Rough figures, taken from calculations and perturbed at random

approximate HSE06 run on rhombohedral aluminum(III) oxide (Al2O3) (R-3c, no. 167), Ni diffusing interstitially, corundum, charge state +2, unpaired electrons: 2 (remark: By the program's test, r2SCAN's top is a crossing of two electronic states, and not a smooth saddle) finished: migration barrier (in all three dimensions) = 3.51 eV
approximate HSE06 run on 4H-SiC (P63mc), N on C's site next to a vacancy of Si (remark: N_C–v_Si can rearrange into a lower defect; v_Si(-4) may not be converged; v_Si can rearrange into a lower defect) finished: binding energy (positive if they attract) (N_C(+1) + v_Si(-4) → N_C–v_Si(-3)) = 3.72 eV